These calculated values have been blurred a little, so none is exact

With approximate HSE06, we obtain for As on N's site next to interstitial N in wurtzite GaN (space group P63mc) (remark: As_N–N_i(-1) is lower with its parts further apart) a binding energy (positive if they attract) (As_N(0) + N_i(-1) → As_N–N_i(-1)) of -0.65 eV.
With approximate HSE06, we obtain for the B_Si–Ga_Si complex in quartz (O₂Si) (space group P3₂21, #154) (remark: the host may rearrange around B_Si–Ga_Si(0)) a binding energy (positive if they attract) (B_Si(0) + Ga_Si(0) → B_Si–Ga_Si(0)) of 1.42 eV.